Machine-learning estimates, not calculations

When the La (111)/VB (111) (CrB structure) interface is calculated with ML-r2SCAN+rVV10 (remark: this method has passed no lab check, and failed one on pairs that react), the ideal work of separation (W_sep) is 3.01 J m⁻². When the R3̄m KNdTe₂ (101̄1)/F4̄3m GaSb (110) interface is calculated with ML-r2SCAN+rVV10, the separation work is 0.26 J m⁻². We ran ML-r2SCAN+rVV10 on the P6/mmm YCo₅ (0001)/P3̄m1 HfS₂ (0001) interface (remark: this method failed a lab check: work of separation) and found that its separation work is 1.57 J m⁻². We ran ML-r2SCAN+rVV10 on Immm LiC(101) on Pna21 MgSiN2(100) and found that its separation work is 1.37 J m⁻². We ran ML-r2SCAN+rVV10 on the Pm3̄m PdCu₃ (111)/F4̄3m BP (110) interface (remark: this method failed a lab check: work of separation) and found that its separation work is 2.55 J m⁻². We ran ML-r2SCAN+rVV10 on the Fdd2 Sr₃As₄ (110)/P4/nmm AgLaOS (102) interface and found that its separation work is 0.87 J m⁻². When the Pm3̄m TbHg (100)/Pnna GeAsSe (001) interface is calculated with ML-r2SCAN+rVV10 (remark: this method failed a lab check: work of separation), the separation work is 2.78 J m⁻². We ran ML-r2SCAN+rVV10 on Ru(0001) on WB(112) (α-MoB structure) (remark: this method has passed no lab check, and failed one on pairs that react) and found that its ideal work of separation (W_sep) is 4.77 J m⁻². When the Fm3̄m LaBi (100)/P4₂/mnm SnO₂ (100) interface is calculated with ML-r2SCAN+rVV10 (remark: this method failed a lab check: work of separation), the separation work is 1.52 J m⁻². We ran ML-r2SCAN+rVV10 on the F4̄3m AlP (100)/I4/mmm Ba₂PbO₄ (001) interface and found that its separation work is 1.3 J m⁻². When the Fm3̄m Ir (100)/Fm3̄m LaN (100) interface is calculated with ML-r2SCAN+rVV10 (remark: this method failed a lab check: work of separation), the separation work is 2.83 J m⁻². When the Fm3̄m Pb (100)/Im3̄m Li (110) interface is calculated with ML-r2SCAN+rVV10, the separation work is 1.21 J m⁻². When the Pm3̄m LaZn (110)/P4̄2₁c Pd₄Se (100) interface is calculated with ML-r2SCAN+rVV10, the separation work is 3.88 J m⁻². We ran ML-r2SCAN+rVV10 on the P4/mbm Hf₃Si₂ (100)/Immm K₂PtS₂ (011) interface (remark: this method failed a lab check: work of separation) and found that its separation work is 1.11 J m⁻². When the P4₁32 Mo₃Al₂C (100)/I4̄2m Zr₃GeO₈ (001) interface is calculated with ML-r2SCAN+rVV10 (remark: this method failed a lab check: work of separation), the separation work is 2.04 J m⁻². When the P4/mmm MnGa (001)/C2/m CuAl (101̄) interface is calculated with ML-r2SCAN+rVV10, the separation work is 3.22 J m⁻². When the Fm3̄m Cu (110)/Im3̄ CoSb₃ (110) interface is calculated with ML-r2SCAN+rVV10 (remark: this method failed a lab check: work of separation), the separation work is 2.24 J m⁻². We ran ML-r2SCAN+rVV10 on the Ir (001)/Zr-ended Zr₂SnC (0001) (211 MAX structure) interface (remark: this method has passed no lab check, and failed one on pairs that react) and found that its ideal work of separation (W_sep) is 6.03 J m⁻². When the Ce (111)/K-ended KMgF₃ (001) (cubic perovskite structure) interface is calculated with ML-r2SCAN+rVV10 (remark: this method failed a lab check: a work of adhesion's change between two substrates), the ideal work of separation (W_sep) is 0.63 J m⁻². We ran ML-r2SCAN+rVV10 on Fm-3m Co2FeAl(110) on I4/mmm Y2BiO2(001) and found that its separation work is 2.91 J m⁻². We ran ML-r2SCAN+rVV10 on the P6₃/mmc MnAs (101̄0)/Fm3̄m Na₂O (111) interface (remark: this method failed a lab check: work of separation) and found that its separation work is 0.46 J m⁻². When the Zn (0001)/ReB₂ (112̄0) (rhenium diboride structure) interface is calculated with ML-r2SCAN+rVV10 (remark: this method has passed no lab check, and failed one on pairs that react), the ideal work of separation (W_sep) is 2.83 J m⁻². We ran ML-r2SCAN+rVV10 on the Im3̄m Na (111)/P6/mmm BaAg₅ (0001) interface and found that its separation work is 1.34 J m⁻². When the Pm3̄m TmTl (111)/P3̄m1 SrMg₂N₂ (0001) interface is calculated with ML-r2SCAN+rVV10 (remark: this method failed a lab check: work of separation), the separation work is 1.38 J m⁻². When I4/mmm In(101) on Fm-3m RbCl(100) is calculated with ML-r2SCAN+rVV10 (remark: this method failed a lab check: work of separation), the separation work is 0.26 J m⁻². When the Fm3̄m NdTe (100)/Fm3̄m Au (100) interface is calculated with ML-r2SCAN+rVV10, the separation work is 1.75 J m⁻². We ran ML-r2SCAN+rVV10 on the P6₃/mmc Sr (0001)/P6₃/mmc CrSb (101̄0) interface and found that its separation work is 1.63 J m⁻². When the P2₁/m Nb₂Se₃ (101̄)/F4̄3m ScNiBi (110) interface is calculated with ML-r2SCAN+rVV10 (remark: this method failed a lab check: work of separation), the separation work is 0.88 J m⁻². We ran ML-r2SCAN+rVV10 on the P4/nmm BiOCl (001)/P2₁/c Ca₃WO₆ (101̄) interface and found that its separation work is 0.68 J m⁻². When P63/mmc Sm(0001) on Cmcm Hf3AlN(010) is calculated with ML-r2SCAN+rVV10, the separation work is 2.9 J m⁻². We ran ML-r2SCAN+rVV10 on the P6₃/m Nb₃S₄ (101̄0)/Fm3̄m CdF₂ (110) interface (remark: this method failed a lab check: work of separation) and found that its separation work is 1.58 J m⁻². We ran ML-r2SCAN+rVV10 on the Cmc2₁ MoP₂ (010)/Pmn2₁ Cu₂CdSiS₄ (010) interface (remark: this method failed a lab check: work of separation) and found that its separation work is 0.44 J m⁻².